ML estimates for possibly hypothetical materials (not calculations)

- Sr8Zr5Si2Ge7O36 in P2_12_12: ML-hybrid DFT (HSE06) estimated band gap 5.64 eV
- Al2TeS2 in P6_3mc: ML-hybrid DFT (HSE06) estimated band gap 2.73 eV
- Mn2SnSiO6 in Pna2_1: ML-hybrid DFT (HSE06) estimated band gap 2.96 eV
- TaNbFe2Sb2 in Pm: ML-hybrid DFT (HSE06) estimated band gap 1.23 eV
- ytterbium iron garnet (Yb3Fe5O12): ML-HSE06+D3 estimated band gap 3.47 eV
- VMg in P4/nmm: ML-hybrid DFT (HSE06) estimated band gap 0.00 eV
- Na2CaCl4 in Pbam: ML-hybrid DFT (HSE06) estimated band gap 6.61 eV
- K3AgO2 in P2_1/c: ML-hybrid DFT (HSE06) estimated band gap 3.14 eV
- SrHg3Ti4O12 in R3: ML-hybrid DFT (HSE06) estimated band gap 3.22 eV
- Na3PO4 in P-43n: ML-hybrid DFT (HSE06) estimated band gap 5.71 eV
- C11H7N5 in Cmcm: ML-hybrid DFT (HSE06) estimated band gap 3.63 eV
- InLuSeS2 in P6_1: ML-hybrid DFT (HSE06) estimated band gap 2.91 eV